Estimates, from a fitted model

ML-estimated formation enthalpy per atom [eV/atom]:
Mn0.9506Pd0.0294Fe2.01O4 is -1.81
Mg<sub>2</sub>SiS<sub>4</sub> is -1.37
SiHF<sub>5</sub> is -2.87
Ti<sub>3</sub>MnSn<sub>4</sub> is -0.38
Ga<sub>3</sub>Bi<sub>3</sub>SeO<sub>11</sub> is -1.59
monoclinic KScBr<sub>4</sub> (P2<sub>1</sub>/c) is -1.99
Yb3ErO is -1.28
monoclinic SbSe<sub>2</sub>NF<sub>6</sub> (C2/m) is -1.52
Sr2Y2O5 is -3.55
SrHgCl<sub>4</sub> is -1.77
LiICl<sub>2</sub> is -1.10
LiYS<sub>2</sub> is -2.12
SrSiGaS<sub>4</sub>F is -1.75
Mg<sub>3</sub>As<sub>2</sub>O<sub>8</sub> is -2.39
Sr3C is -0.07
Li<sub>2</sub>Sn is -0.39
FeNi<sub>2</sub> is -0.08
In<sub>3</sub>Au is -0.15
HfLa is -0.04
Nb0.1Zr0.9Br2.87 is -1.58
RuS<sub>1.7664</sub>Se<sub>0.1536</sub> is -0.69
Na7Ga3O8 is -1.98
LiInCl<sub>4</sub> is -1.59
PrNbO<sub>4</sub> is -3.39
Sm2B5F21 is -3.49
Y2Pb2O7 is -2.36
Cs<sub>2</sub>NaTbCl<sub>6</sub> is -2.50
Cs3P is -0.39
PrN2 is -1.03
Ca3IrCl9 is -2.11
MoAl0.602N0.258 is -0.38
TiSnRh2 is -0.78